crystal  space group  case  functional  remark  result
Al₃B₄  R3̄m  -  ML-r²SCAN  -  predicted band gap 0.00 eV
melt-quenched amorphous MgO-TiO₂-SiO₂ (19 mol% TiO₂ and 11 mol% SiO₂, balance MgO)  -  -  ML-r²SCAN  a learned potential made the glass  predicted E_gap (incl. tail states) 3.39 eV
Al2SiO5  P-1  Ti on Al's site  ML-r²SCAN with HSE06 band edges  further charges may be stable  (1+/0) defect level above the top of the valence band 3.78 eV
crystalline MoCrC2 on amorphous HfSiO4  -  -  ML-r²SCAN  a learned potential made the glass  W_sep (unrelaxed) 0.77 J m⁻²
Hf₁₀In₃Ag₉SnO₃₁  P1  at 300 K  ML-r²SCAN  -  kL (no isotope scattering) 1.81 W/mK
LiCaPS₄  P31c  -  ML-r²SCAN  -  optical dielectric constant 4.19
PdBi₂/Ge (001) metal-semiconductor junction  -  -  ML-r²SCAN  -  interfacial energy 0.64 J m⁻²
AlN  P42/mnm  Eu on Al's site  ML-r²SCAN with HSE06 band edges  further charges may be stable  (0/1−) defect level above the top of the valence band 3.57 eV
melt-quenched amorphous Si₀.₆₆Mg₀.₂₃Ti₀.₁₁OxNy (N/(N+O) = 0.07)  -  -  ML-r²SCAN  a learned potential made the glass  formation energy -2.79 eV atom⁻¹
V3Rh on InAlP2(110)  -  -  ML-r²SCAN  -  interfacial energy 0.65 J m⁻²
TiSeO₃  P2₁/c  -  ML-r²SCAN+U  -  average electron effective mass 2.25 mₑ
Hf₄Se₃N  Pm3̄m  neutral selenium vacancy, Se-rich  ML-r²SCAN  -  E_f 2.13 eV
B₉Fe₄Si  I4/mcm  -  ML-r²SCAN, quasi-harmonic to first order  -  mean linear thermal expansion coefficient at 300 K from r2SCAN 6.4 ×10⁻⁶ K⁻¹
NaCl₂·6H₂O  P321  -  ML-r²SCAN and r²SCAN+rVV10  -  optical dielectric constant 2.28
LaMg₃NiIr₇  P1̄  -  ML-r²SCAN  -  modulus of rigidity 73 GPa
Mg₃B₂(101̄4) surface  R3̄m  -  an ML model of the study of adsorption in HSE06 (starting from r²SCAN's structures)  -  ΔE_ads(CO) at the HSE06 level -0.98 eV
amorphous Mg60Si40 oxynitride with 40% N  -  -  ML-r²SCAN with HSE06's shift  a learned potential made the glass; this method failed a lab check  predicted optical band gap Eg from the Tauc plot 4.39 eV
Mn₂RhAl  Pmn2₁  -  ML-r²SCAN  -  predicted band gap 0.00 eV
Pr₃SO₆Cl₃  P6₃/m  -  ML-r²SCAN  -  hole effective mass 2.90 mₑ
V2WTe6  C2/m  (20-1) surface  ML-r²SCAN+rVV10  -  work function φ 4.88 eV
Cd₃BeSe₄  P4̄3m  -  ML-r²SCAN  -  ε_elec from r2SCAN 6.31
Ge/In₀.₁₈₇₅Ga₀.₈₁₂₅As₀.₆₈₇₅Sb₀.₃₁₂₅ heterojunction on InP(001)  -  -  ML-HSE06 + SOC  this method failed a lab check  VBO (Ge relative to In₀.₁₈₇₅Ga₀.₈₁₂₅As₀.₆₈₇₅Sb₀.₃₁₂₅) 0.37 eV
carbon dioxide(110) surface  P4₂/mbc  from the bulk band edges  ML-r²SCAN+rVV10  -  valence band maximum below the vacuum level 9.36 eV
monolayer SnS2 on Pt(100)  -  -  ML-r²SCAN+rVV10 with HSE06 band edges  this method failed a lab check  n-SBH 0.40 eV